Properties predicted by machine learning.

Y5SnTe5 [#12] by ML-r2SCAN+rVV10 → reflectance at the dip minimum 28.9 %
CaCu3 [Pmmn] by ML-r2SCAN → reflectance at the dip minimum 50.5 %
TaNbZn4Ni2O12 [#2] by ML-r2SCAN+U → reflectance at the dip minimum 12.9 %
Ti8BiTe10S [#8] by ML-r2SCAN → reflectance at the dip minimum 37.8 %
BaZr5Al3Si6C2 [#65] by ML-r2SCAN → reflectance at the dip minimum 46.8 %
SrNb4Sn12 [Im-3] by ML-r2SCAN → reflectance at the dip minimum 52.6 %
Ca2GaPt3Si4 [#115] by ML-r2SCAN → reflectance at the dip minimum 40.0 %
Pd4Pt5W2Au4 [#187] by ML-r2SCAN → reflectance at the dip minimum 58.6 %
Ba5Sr3Ni4P4Au2 [#82] by ML-r2SCAN+rVV10 → reflectance at the dip minimum 34.0 %
Nd2MgCSi [#123] by ML-r2SCAN → reflectance at the dip minimum 42.4 %
BaSc4O6 [#63] by ML-r2SCAN → reflectance at the dip minimum 4.4 %
Y5Ge2Si2 [#64] by ML-r2SCAN → reflectance at the dip minimum 38.8 %
SnAg3Cu2 [#194] by ML-r2SCAN → reflectance at the dip minimum 59.5 %
BaCaCuGa [R3m] by ML-r2SCAN → reflectance at the dip minimum 40.3 %
Zr2HfCo3 [#71] by ML-r2SCAN → reflectance at the dip minimum 49.5 %
LaCr2Cd3Pd18 [P21/m] by ML-r2SCAN → reflectance at the dip minimum 51.6 %
Sr3AuCa [#6] by ML-r2SCAN → reflectance at the dip minimum 51.2 %
La2Zn4InSr3 [#129] by ML-r2SCAN → reflectance at the dip minimum 53.6 %
Yb3Mg6Bi4Sb2 [#164] by ML-r2SCAN+rVV10 → reflectance at the dip minimum 33.4 %
PdCdAs [#216] by ML-r2SCAN → reflectance at the dip minimum 31.0 %
PdNbRh6 [#123] by ML-r2SCAN → reflectance at the dip minimum 66.9 %
Y6RhS8 [Fm-3m] by ML-r2SCAN → reflectance at the dip minimum 12.2 %
YCu4CoGa2 [#166] by ML-r2SCAN → reflectance at the dip minimum 44.4 %
LaAl3In2RhAu8 [#148] by ML-r2SCAN → reflectance at the dip minimum 59.0 %
SrZr3Fe [#221] by ML-r2SCAN → reflectance at the dip minimum 50.3 %
Sc3MnPt3Ge2 [#189] by ML-r2SCAN → reflectance at the dip minimum 42.6 %
AgTa2Ir4 [#6] by ML-r2SCAN → reflectance at the dip minimum 50.7 %
Mg3NbN3F [#160] by ML-r2SCAN → reflectance at the dip minimum 7.5 %
ScMgTaAg [#99] by ML-r2SCAN → reflectance at the dip minimum 52.9 %
Ce6Zn23As [#225] by ML-r2SCAN → reflectance at the dip minimum 52.8 %
Ca3Mg2In4 [#12] by ML-r2SCAN → reflectance at the dip minimum 53.5 %
Pd2ZrLa [#225] by ML-r2SCAN → reflectance at the dip minimum 33.9 %